# Predictions of a model fitted to DFT for real and hypothetical materials

La7PrTe4Pd16Se28 (P2) | ML-r²SCAN+rVV10 | mean electron effective mass 0.6 electron masses
Ba₃ScRhO₆ (R3̄c), point defect N_O | ML-r²SCAN with HSE06 band edges (remark: further charges may be stable) | transition level above valence band (0/-1) 1.7 eV
BaGa2SiO6 (C2/c), interstitial Si, in the growth that favours it most | ML-r²SCAN with HSE06 band edges (remark: further charges may be stable) | formation energy with Fermi level in mid gap 2.5 eV
TbCu₂Hg₄ (P2/m), (001)-oriented surface | ML-r2SCAN meta-GGA | surface energy 0.6 J/m²
amorphous Ga83Fe17 oxide | ML-r²SCAN+rVV10 (remark: a learned potential made the glass) | Young's modulus 112 GPa
InCrTeO6 (P-31c) | ML-r²SCAN+U | mean electron effective mass 0.3 electron masses
Li₃NdMg₃Te₄S₂ (C2) | ML-r2SCAN meta-GGA | electronic permittivity by r2SCAN 5.3
palladium silicide (112̄1)/strontium(111) interface | ML-r²SCAN+rVV10 (remark: this method failed a lab check) | work of separation 2.2 J/m²
CdS (F-43m), (211) surface | ML-r²SCAN+rVV10 | surface energy 0.8 J/m²
C2/m AlNbO4(001) on P42/mnm GeO2(110) | ML-r²SCAN+rVV10 with HSE06 band edges | valence offset (film less substrate) 0.0 eV
Sc₁₅CuS₂₃ (R3̄m) | ML-r2SCAN meta-GGA | static dielectric constant 19
ZnTiSnO₄ (P1), (010)-oriented surface | ML-r²SCAN+U | ionization potential 5.7 eV
4H-SiC channel with an a-Al₀.₆Sr₀.₄O₁.₃ dielectric | ML-r²SCAN with hybrid band edges (remark: a learned potential made the glass; this method failed a lab check) | electron barrier 0.7 eV
melt-quenched amorphous (GeO₂)₀.₃₅(BaO)₀.₃₄(SiO₂)₀.₃₁ | ML-r²SCAN+rVV10 (remark: a learned potential made the glass) | Young's modulus 53 GPa
W₂Tc₅Cr (P2/m) | ML-r2SCAN meta-GGA | predicted band gap 0.0 eV
PtNi₅Al₂ (P4̄m2), neutral point defect V_Al, Al-rich | ML-r2SCAN meta-GGA | formation energy 3.4 eV
monolayer BiOBr on As(0001) | ML-r²SCAN+rVV10 | unrelaxed work of separation 0.2 J/m²
SrCa₃Mg₂Cu₃As₅ (P4̄), 300 K | ML-r2SCAN meta-GGA | isotopically pure lattice thermal conductivity 2.0 W/(m K)
Ba₂Bi₂O₅ (C2/m) | ML-r2SCAN meta-GGA | hole mass 1.7 m_e
RbCuThSe3 (P3m1), (01-18) surface, from the bulk band edges | ML-r2SCAN meta-GGA | ionization potential 4.6 eV
Co on GaN(10-10) | ML-r²SCAN with HSE06 band edges (remark: this method failed a lab check) | electron barrier 1.2 eV
La₃CuPbS₇ (P6₃) | ML-r2SCAN meta-GGA | hole mass 1.8 m_e
β-Al0.5In0.25Ga1.25O3/β-Al1.5In0.25Ga0.25O3 on β-Al1.25In0.25Ga0.5O3(−201) | an ML model of a dielectric-dependent hybrid with spin–orbit coupling (remark: this method failed a lab check) | hole barrier from the first layer into the second 0.4 eV
erbium dihydride in contact with silicon(111) | ML-r2SCAN meta-GGA | interface energy 0.5 J/m²